{"compound": "Sr3MgGe2", "space_group": "Ibam", "method": "ML-DFT-r2SCAN", "hole mass [m0]": 0.61}
{"compound": "Cs₂Ge₂Se₅", "space_group": "P4̄3m", "method": "ML-r²SCAN+rVV10", "hole mass [m0]": 4.5}